Estimates for ideal, clean interfaces

[ML-estimated r2SCAN+rVV10] Pm-3n W(100) on I4/mmm Mn2Au(001): ideal work of separation = 4.63 J/m2
[ML-estimated r2SCAN+rVV10] C2/m Ni3Sn4(100) on Fm-3m YSe(100): ideal work of separation = 1.92 J/m2
[ML-estimated r2SCAN+rVV10] Bi4Se3(0001) (R-3m) on SrTl(111) (Pm-3m): ideal work of separation = 1.05 J/m2
[ML-estimated r2SCAN+rVV10] HfB12(100) (Fm-3m) on SiC(110) (F-43m) (remark: this method failed a lab check: work of separation): ideal work of separation = 3.85 J/m2
[ML-estimated r2SCAN+rVV10] Fm-3m Ag(100) on R-3m RbPrSe2(10-11) (remark: this method failed a lab check: work of separation): ideal work of separation = 0.53 J/m2
[ML-estimated r2SCAN+rVV10] P-62m TaN(10-11) on P-31m BaSb2O6(10-12) (remark: this method failed a lab check: work of separation): ideal work of separation = 2.84 J/m2
[ML-estimated r2SCAN+rVV10] I4/mmm TiGa3(112) on Fm-3m Au(111): ideal work of separation = 2.34 J/m2
[ML-estimated r2SCAN+rVV10] Na(110) (Im-3m) on B2O3(01-11) (P3_121) (remark: this method failed a lab check: work of separation): ideal work of separation = 0.55 J/m2
[ML-estimated r2SCAN+rVV10] SrHBr(001) (P4/nmm) on Na3OCl(100) (Pm-3m): ideal work of separation = 0.22 J/m2
[ML-estimated r2SCAN+rVV10] InGaO3(0001) (P6_3/mmc) on Ag2SO4(001) (Fddd): ideal work of separation = 0.62 J/m2
[ML-estimated r2SCAN+rVV10] P6/mmm MgB2(10-11) on P63/mmc Al5C3N(0001) (remark: this method failed a lab check: work of separation): ideal work of separation = 1.54 J/m2
[ML-estimated r2SCAN+rVV10] film of Os(0001) on HfO2(100) (polar orthorhombic hafnia structure) (remark: this method failed a lab check: a work of adhesion's change between two substrates): ideal work of separation = 1.74 J/m2
[ML-estimated r2SCAN+rVV10] AlNbO4(110) (C2/m) on BaAgSb(0001) (P6_3/mmc): ideal work of separation = 0.64 J/m2
[ML-estimated r2SCAN+rVV10] PtSb(10-10) (P6_3/mmc) on ZnGeAs2(101) (I-42d) (remark: this method failed a lab check: work of separation): ideal work of separation = 0.66 J/m2
[ML-estimated r2SCAN+rVV10] Mg(0001) (P6_3/mmc) on LaSeF(0001) (P6_3/mmc) (remark: this method failed a lab check: work of separation): ideal work of separation = 0.55 J/m2
[ML-estimated r2SCAN+rVV10] I4/m Hf5Te4(110) on I-42d AgGaTe2(110) (remark: this method failed a lab check: work of separation): ideal work of separation = 0.7 J/m2
[ML-estimated r2SCAN+rVV10] Pd(100) (Fm-3m) on Cu3TaSe4(110) (P-43m) (remark: this method failed a lab check: work of separation): ideal work of separation = 1.59 J/m2
[ML-estimated r2SCAN+rVV10] YCu5(10-10) (P6/mmm) on ZnO(11-20) (P6_3mc) (remark: this method failed a lab check: work of separation): ideal work of separation = 2.41 J/m2
[ML-estimated r2SCAN+rVV10] ZrPtGe(001) (Pnma) on MgGeP2(110) (I-42d) (remark: this method failed a lab check: work of separation): ideal work of separation = 1.82 J/m2
[ML-estimated r2SCAN+rVV10] VIr3(110) (Pm-3m) on Si2N2O(100) (Cmc2_1) (remark: this method failed a lab check: work of separation): ideal work of separation = 3.35 J/m2
[ML-estimated r2SCAN+rVV10] film of CuPd(110) on IrO2(101) (rutile type) (remark: this method has passed no lab check, and failed one on pairs that react): ideal work of separation = 2.21 J/m2
[ML-estimated r2SCAN+rVV10] Dy(10-10) (P6_3/mmc) on CuAlO2(10-10) (P6_3/mmc) (remark: this method failed a lab check: work of separation): ideal work of separation = 2 J/m2
[ML-estimated r2SCAN+rVV10] WC(11-20) (P-6m2) on Ba4Sb2O(101) (I4/mmm) (remark: this method failed a lab check: work of separation): ideal work of separation = 1.84 J/m2
[ML-estimated r2SCAN+rVV10] Mn2Au(110) (I4/mmm) on Li(110) (Im-3m): ideal work of separation = 1.86 J/m2
[ML-estimated r2SCAN+rVV10] Hf(0001) on MoSi2(001) (molybdenum disilicide structure) (remark: this method has passed no lab check, and failed one on pairs that react): ideal work of separation = 4.25 J/m2
[ML-estimated r2SCAN+rVV10] Fd-3m YNi2(111) on P63/mmc Tc(0001): ideal work of separation = 3.63 J/m2
[ML-estimated r2SCAN+rVV10] NbIr(101) (P4/mmm) on Mo2B(101) (I4/mcm): ideal work of separation = 4.7 J/m2
[ML-estimated r2SCAN+rVV10] Cu3Au(111) (Pm-3m) on Mo2GaC(0001) (P6_3/mmc): ideal work of separation = 4.06 J/m2
[ML-estimated r2SCAN+rVV10] LaH2(111) (Fm-3m) on ScB2(11-20) (P6/mmm): ideal work of separation = 2.01 J/m2
[ML-estimated r2SCAN+rVV10] Ti3O(0001) (P-31c) on Bi(01-15) (R-3m): ideal work of separation = 2.23 J/m2
[ML-estimated r2SCAN+rVV10] P-43n Ag3PO4(100) on F-43m InP(100): ideal work of separation = 1.44 J/m2
[ML-estimated r2SCAN+rVV10] Ho(10-10) (P6_3/mmc) on SrBr2(110) (P4/n) (remark: this method failed a lab check: work of separation): ideal work of separation = 1.03 J/m2